Compound  Space group  Case  Method  Remark  Result
TaPt3 on Si(111), with segregated B  -  -  ML-r2SCAN with HSE06 band edges  this method failed a lab check  electron barrier 0.78 eV
I₂Cl₄O₁₅  #14  -  ML-r²SCAN  -  hole mass 10.9 m_e
interface of AlGaAs (Al fraction 0.1875) with In₀.₃₁₂₅Ga₀.₆₈₇₅As₀.₀₆₂₅P₀.₉₃₇₅ grown on GaAs(001)  -  -  ML-HSE06 + SOC  this method failed a lab check  electron barrier from the first layer into the second 0.11 eV
Zn₂FeNi₄Bi  #216  -  ML-HSE06  -  predicted band gap 0.00 eV
KCaLaH₆  #174  -  ML-r²SCAN  -  energy of formation -0.56 eV per atom
PdRe2O8  Fddd  neutral O vacancy, O-rich  ML-PBEsol  -  defect formation energy 3.29 eV
Fm-3m NbN(100) on Pnma KNiF3(001)  -  -  ML-r2SCAN+rVV10 with HSE06 band edges  this method failed a lab check  electron barrier 1.79 eV
melt-quenched amorphous C₆₅H₃₅ (3.455 g/cm3)  -  -  ML-r2SCAN+rVV10  a learned potential made the glass  Young's modulus 687 GPa